Surrogate-model predictions

tetragonal copper dialuminide (110) on a bct indium(101) substrate was studied in ML-r2SCAN+rVV10, where its work of interfacial separation equals 1.39 J m-2.
Within ML-r2SCAN+rVV10, P63/mmc Hf(10-10) on Pnma NiSi(011) is found to have a work of interfacial separation of 5.2 J m-2.
4H-CdBr$_{2}$(0001) on an α-BaCu$_{2}$Se$_{2}$(101) substrate was studied in ML-r2SCAN+rVV10, where its work of interfacial separation equals 0.36 J m-2.
orthorhombic Y$_{3}$Ge$_{4}$(001) on a hexagonal tantalum diboride (10-11) substrate was studied in ML-r2SCAN+rVV10, where its work of interfacial separation equals 2.06 J m-2.
A15 tungsten(110) on a cubic Ta$_{3}$Al$_{2}$C(110) substrate was studied in ML-r2SCAN+rVV10, where its work of interfacial separation equals 5.54 J m-2.
P-4m2 AlGaAs2(100) [zincblende (110)] on F-43m GaP(100) was studied in ML-r2SCAN+rVV10, where its work of interfacial separation equals 1.12 J m-2.
P213 RuSi(110) on Fm-3m LiBr(110) was studied in ML-r2SCAN+rVV10, where its work of interfacial separation equals 0.44 J m-2.
hexagonal tantalum disilicide (10-11) on a β-BiF$_{3}$(101) substrate was studied in ML-r2SCAN+rVV10 (remark: this method failed a lab check: work of separation), where its work of interfacial separation equals 1.21 J m-2.
Within ML-r2SCAN+rVV10, cubic SrPd$_{2}$(100) on a Pu2C3-type yttrium sesquicarbide (100) substrate is found to have a work of interfacial separation of 2.71 J m-2.
tetragonal titanium hydride (101) on an orthorhombic vanadium monoboride (111) substrate was studied in ML-r2SCAN+rVV10, where its work of interfacial separation equals 3.18 J m-2.
Within ML-r2SCAN+rVV10, P-6m2 NbN(10-10) on P21212 Pd7Se4(010) is found to have a work of interfacial separation of 1.4 J m-2.
Within ML-r2SCAN+rVV10, tetragonal CoPt(100) on an orthorhombic Na$_{3}$AgO$_{2}$(001) substrate (remark: this method failed a lab check: work of separation) is found to have a work of interfacial separation of 1.41 J m-2.
trigonal tantalum hemicarbide (0001) on a face-centered cubic palladium(100) substrate was studied in ML-r2SCAN+rVV10, where its work of interfacial separation equals 5.91 J m-2.
Within ML-r2SCAN+rVV10, trigonal Ti$_{6}$O(0001) on a hexagonal Nb$_{5}$N$_{6}$(0001) substrate is found to have a work of interfacial separation of 4.67 J m-2.
tetragonal Cs$_{2}$HgO$_{2}$(001) on a trigonal titanium disulfide (0001) substrate was studied in ML-r2SCAN+rVV10, where its work of interfacial separation equals 0.36 J m-2.
Within ML-r2SCAN+rVV10, cubic calcium oxide (100) on a cubic potassium bromide (100) substrate is found to have a work of interfacial separation of 0.32 J m-2.
Pt(001) on Ti2N(110) (anti-rutile structure) was studied in ML-r2SCAN+rVV10 (remark: this method has passed no lab check, and failed one on pairs that react), where its work of separation (WoS) equals 5.18 J m-2.
Within ML-r2SCAN+rVV10, I41md NbP(101) on Im-3m Mo(110) is found to have a work of interfacial separation of 4.34 J m-2.
F-43m GaP(100) on P21/m Bi2In4S9(001) was studied in ML-r2SCAN+rVV10, where its work of interfacial separation equals 0.81 J m-2.
tetragonal yttrium disilicide (001) on a monoclinic gallium(III) selenide (010) substrate was studied in ML-r2SCAN+rVV10 (remark: this method failed a lab check: work of separation), where its work of interfacial separation equals 0.65 J m-2.
Within ML-r2SCAN+rVV10, tetragonal iron platinum (100) on a double perovskite tricalcium tungstate (010) substrate (remark: this method failed a lab check: work of separation) is found to have a work of interfacial separation of 1.65 J m-2.
Within ML-r2SCAN+rVV10, wurtzite-stannite Cu$_{2}$MgSiS$_{4}$(110) on a cubic scandium nitride (100) substrate is found to have a work of interfacial separation of 0.61 J m-2.
tetragonal NbPd$_{3}$(112) on an orthorhombic BaAg$_{2}$(011) substrate was studied in ML-r2SCAN+rVV10, where its work of interfacial separation equals 2.18 J m-2.
Pm-3m LaZn(100) on P6/mmm BaAg5(11-21) was studied in ML-r2SCAN+rVV10, where its work of interfacial separation equals 1.94 J m-2.